Predictions of a model fitted to DFT for real and hypothetical materials (not simulated directly).

- In0.9375Ga0.0625P/In0.5Al0.375Ga0.125As on In0.8125Ga0.1875P(001): ML-HSE06 with spin–orbit coupling estimated band gap E_g of the second layer 1.25 eV
- La2PtSnIn [P21/m, No. 11]: ML-r²SCAN unscreened Drude plasma frequency ħω_p 2.32 eV
- K3Nb2PSe11 [Cc]: ML-r²SCAN with spin–orbit coupling conduction band spin-splitting energy 1.8 meV
- Mo4Nb3Pd [Pmmm]: ML-r²SCAN reflectivity at 633 nm 66.5 %